Estimates for ideal, clean interfaces

Within estimated r2SCAN+rVV10, Pm-3m TbHg(100) on P63/mcm Hf5Ge3(10-10) is found to have a W_sep of 3.09 J/m2. Pm-3m TbHg(111) on Im-3m Cs(111) was studied in estimated r2SCAN+rVV10, where its W_sep equals 0.75 J/m2. PdHg(110) [P4/mmm] covered by ditungsten carbide (101) [Pbcn] was studied in estimated r2SCAN+rVV10, where its W_sep equals 2.9 J/m2. Fm-3m Pb(111) on P6/mmm YCo5(10-10) was studied in estimated r2SCAN+rVV10, where its W_sep equals 2.6 J/m2.